# ML estimates (not calculations)

| Crystal | Space group | System | Method | Ionization potential [eV] |
|---|---|---|---|---|
| monoclinic SrCr$_{2}$O$_{4}$ | P2$_{1}$/m | (100)-oriented surface, from the bulk band edges | ML-hybrid DFT (HSE06) | 3.8 |